Machine-learning estimates, not calculations

ML-HSE06 hybrid DFT gives the Naᵢ-C_Hf complex in monoclinic HfO₂ (No. 14) (remark: shallow levels aren't counted) an E(5-/3-) - E_VBM of 5.5 eV.